{"compound": "Hg₂Mg₂NaP₃", "space_group": "R3̄m", "system": "Pᵢ, in the growth that favours it most", "method": "ML-r2SCAN+rVV10 with HSE06 band edges", "remark": "further charges may be stable", "E_form (E_F at midgap) [eV]": 1.7}
{"compound": "SrHfₓGe₁₋ₓO₃ (x = 0.25)–Ba₀.₅Sr₀.₅Zr₀.₇₅Hf₀.₂₅O₃ heterointerface on a (001) LaInO₃ substrate", "method": "an ML model of a dielectric-dependent hybrid + spin-orbit coupling", "remark": "this method failed a lab check", "CBM of Ba₀.₅Sr₀.₅Zr₀.₇₅Hf₀.₂₅O₃ relative to SrHf₀.₂₅Ge₀.₇₅O₃ [eV]": 1.4}
{"compound": "Ni₂Si (101) deposited on IrAs₃ (100)", "method": "ML-r2SCAN+rVV10 with HSE06 band edges", "remark": "this method failed a lab check", "φ_Bn [eV]": 1.1}
{"compound": "Mg₂P₂O₇", "space_group": "C2/m", "system": "Cr_Mg", "method": "ML-r2SCAN with HSE06 band edges", "remark": "further charges may be stable", "(0/1-) thermodynamic transition level above the valence band edge [eV]": 6.3}
{"compound": "Ga₂Ru₅B", "space_group": "I4/mcm", "system": "(112)-oriented surface", "method": "ML-r²SCAN", "WF [eV]": 4.6}
{"compound": "Bi₃Mo₂Sr₃", "space_group": "Cmcm", "system": "(021)-oriented surface", "method": "ML-r²SCAN", "surface energy [J m-2]": 0.5}
{"compound": "NiAgF₅", "space_group": "P1̄", "system": "(010)-oriented surface", "method": "ML-r²SCAN", "ionization potential (IP) [eV]": 8.7}
{"compound": "Sc", "space_group": "Im3̄m", "system": "dilute-limit V incorporation", "method": "ML-r²SCAN", "solution energy referenced to the solute's elemental chemical potential [eV]": 0.6}